Machine-learning estimates, not calculations

At the surrogate r2SCAN+rVV10 level, Co2MnSi (110) [Fm-3m] grown on FeS2 (100) [Pa-3] (remark: this method failed a lab check: work of separation) shows a work of separation W_sep of 2 J/m².
At the surrogate r2SCAN+rVV10 level, FeAl3Si2 (110) [Pbcn] grown on Mo3B2 (110) [P4/mbm] shows a work of separation W_sep of 4.4 J/m².